# ML estimates (not first-principles results)

glassy As25Te11Se64 (at.%) by ML-r2SCAN+D3 (remark: a learned potential made the glass) → formation energy 0.03 eV/atom
glassy Ga9Ge34Te57 (at.%) by ML-r2SCAN+D3 (remark: a learned potential made the glass) → formation energy -0.01 eV/atom
amorphous Sb65Y35 oxynitride with 36% N by ML-DFT-r2SCAN (remark: a learned potential made the glass) → formation energy -1.72 eV/atom
glassy Ge33Si16Te40Se11 (at.%) by ML-r2SCAN+D3 (remark: a learned potential made the glass) → formation energy 0.03 eV/atom